Estimates for ideal, clean interfaces

According to surrogate r2SCAN+rVV10, Im-3m Mo(100) on an Ibam Ba2ZnAs2(010) substrate (remark: this method failed a lab check: work of separation) has a work of interfacial separation of 1.5 J m-2.

At the surrogate r2SCAN+rVV10 level, Pm-3m HoRh(110) on a P21/c PrCuS2(001) substrate (remark: this method failed a lab check: work of separation) shows a work of interfacial separation of 1.8 J m-2.

At the surrogate r2SCAN+rVV10 level, Cmcm ZrSi2(010) on a Pm-3m RuAl(100) substrate shows a work of interfacial separation of 6.5 J m-2.

According to surrogate r2SCAN+rVV10, P6/mmm YSi2(10-10) on a R-3m TlErS2(0001) substrate (remark: this method failed a lab check: work of separation) has a work of interfacial separation of 0.3 J m-2.

According to surrogate r2SCAN+rVV10, P21/c Ba3P14(010) on Pnma SrY2O4(001) has a work of interfacial separation of 0.9 J m-2.

At the surrogate r2SCAN+rVV10 level, Pm-3m LaMg(110) on a P-3m1 Er2O2Se(0001) substrate (remark: this method failed a lab check: work of separation) shows a work of interfacial separation of 1.5 J m-2.

According to surrogate r2SCAN+rVV10, Pm-3n Mo3Si(100) on a P63/mmc Hf(10-11) substrate has a work of interfacial separation of 4.4 J m-2.

At the surrogate r2SCAN+rVV10 level, P213 CoSi(110) on an I-42d CuGaTe2(110) substrate (remark: this method failed a lab check: work of separation) shows a work of interfacial separation of 1.2 J m-2.

According to surrogate r2SCAN+rVV10, Pm-3m ScPt3(100) on I-42d CuInSe2(101) (remark: this method failed a lab check: work of separation) has a work of interfacial separation of 2 J m-2.

According to surrogate r2SCAN+rVV10, an Os(0001) coating on SrHfO3(001) (remark: this method failed a lab check: a work of adhesion's change between two substrates) has a work of separation (WoS) of 1.5 J m-2.

According to surrogate r2SCAN+rVV10, I4/mmm WSi2(001) on Fm-3m TaN(100) has a work of interfacial separation of 3.4 J m-2.

According to surrogate r2SCAN+rVV10, Cmcm Pd3Te2(010) on a Fm-3m PbSe(100) substrate (remark: this method failed a lab check: work of separation) has a work of interfacial separation of 0.9 J m-2.

At the surrogate r2SCAN+rVV10 level, P-3m1 La2O3(0001) on Immm LiC(011) shows a work of interfacial separation of 0.6 J m-2.

At the surrogate r2SCAN+rVV10 level, Fd-3m C(110) on a P-3m1 Li2CeN2(0001) substrate shows a work of interfacial separation of 1.1 J m-2.

According to surrogate r2SCAN+rVV10, P63/mmc Nb4AlC3(0001) on a P-421m BaS3(100) substrate (remark: this method failed a lab check: work of separation) has a work of interfacial separation of 3.9 J m-2.

According to surrogate r2SCAN+rVV10, Zr(0001) on LaPO4(001) (monazite structure) (remark: this method failed a lab check: a work of adhesion's change between two substrates) has a work of separation (WoS) of 1.5 J m-2.

According to surrogate r2SCAN+rVV10, Pnma Pt3Ge2(001) on a Pm-3n Nb3Ge(111) substrate has a work of interfacial separation of 3.6 J m-2.

At the surrogate r2SCAN+rVV10 level, a Cu3Au(111) coating on LiYF4(101) (remark: this method failed a lab check: a work of adhesion's change between two substrates) shows a work of separation (WoS) of 0.4 J m-2.

At the surrogate r2SCAN+rVV10 level, Fm-3m Rb2Se(111) on a Fd-3m Mg2GeO4(111) substrate shows a work of interfacial separation of 1.4 J m-2.

At the surrogate r2SCAN+rVV10 level, Cmcm NbB(010) on a P-6m2 TaN(11-20) substrate shows a work of interfacial separation of 4 J m-2.

According to surrogate r2SCAN+rVV10, W(110) on VN(001) (rock salt structure) (remark: this method has passed no lab check, and failed one on pairs that react) has a work of separation (WoS) of 2.9 J m-2.

At the surrogate r2SCAN+rVV10 level, I4/m Ti5Se4(110) on a Pm-3m HoTl(111) substrate shows a work of interfacial separation of 1.4 J m-2.

At the surrogate r2SCAN+rVV10 level, R-3m Bi4Se3(0001) on a P3221 SiO2(10-10) substrate (remark: this method failed a lab check: work of separation) shows a work of interfacial separation of 1.1 J m-2.

According to surrogate r2SCAN+rVV10, P63/mmc TiSe(10-10) on a Fm-3m InTe(100) substrate has a work of interfacial separation of 0.7 J m-2.